Rough figures, taken from calculations and perturbed at random.

For CoNi on amorphous HfSiO4 (remark: a learned potential made the glass), we find the approximate DFT (r2SCAN) unrelaxed work of separation to be about 1.34 J m-2.
Q: What is the approximate hybrid DFT (HSE06) binding energy of the complex (positive if bound) for neutral defects for a V_Ga-V_O pair in indium gallium zinc oxide (P2/m, #10, atomically ordered alloy) (remark: the host may rearrange around v_Ga(0); v_Ga can rearrange into a lower defect)? A: 4.3 eV.
The entry for Im-3 IrP3(110) on I-42d CuInS2(110) records the approximate r2SCAN+rVV10 with HSE06 band edges valence band offset (IrP3 relative to CuInS2) as about 0.23 eV.
The approximate hybrid DFT (HSE06) value of the binding energy of the complex (positive if bound) for (Cl_Te–H_i)^0 from Cl_Te^+ + H_i^- for Cl on Te's site next to interstitial H in zinc-blende CdTe (F-43m) is 1.13 eV.
The entry for Y on Hf's site next to a vacancy of O in HfSiO4 (I41/amd) records the approximate hybrid DFT (HSE06) Ec − ε(3-/2-) as -0.14 eV.
Next is a crystalline HfZr/HfO2 stack, with 2 interfacial O atoms per nm² (remark: a learned potential made the glass; doubtful), where approximate r2SCAN with HSE06 band edges puts the p-type SBH at about 4.22 eV.
Next is the interface of GaAs with AlGaAs (Al fraction 0.75), (110) orientation, at the in-plane lattice constant of GaAs, where approximate HSE06 + SOC puts the valence band offset (GaAs relative to Al0.75Ga0.25As) at 0.69 eV.
For a film of Na(110) on Mo-terminated Mo3Si(001), approximate r2SCAN+rVV10 gives the work of separation (WoS) as 1.3 J m-2.
Question: For the P4/mbm Ta3B2(100)/Pnnm RuP2(001) interface (remark: this method failed a lab check: work of separation), what is the work of interfacial separation in approximate r2SCAN+rVV10? Answer: 4.4 J m-2.
If approximate hybrid DFT (HSE06) is used for an Al_In-Al_In pair in bixbyite diindium trioxide (Ia-3, #206), the resulting binding energy of the complex (positive if bound) for neutral defects is about -0.28 eV.
According to approximate DFT (r2SCAN), the upper bound on the 3D migration barrier for interstitial He (He_i) diffusion in wurtzite beryllium monoxide (P63mc, #186, q=0) equals about 1.98 eV.
